Estimates, from a fitted model

Each compound, then its ML-estimated dielectric constant
Ba$_3$MgNb$_{0.8}$Ta$_{1.2}$O$_9$: 26.5
RbCSO: 6.0
Ru$_3$H$_{16}$C$_6$Br$_6$O$_{14}$ (space group P$\bar{1}$): 4.31
Mn$_4$TeS$_3$: 11.8
Ge4Fe1.97Cu2Co0.03O13 (space group P21/m): 9.7
K2SiP4O13: 5.4
Mg$_{10}$Si$_3$H$_4$Se$_{18}$: 8.1
Si$_3$GeO$_7$: 6.6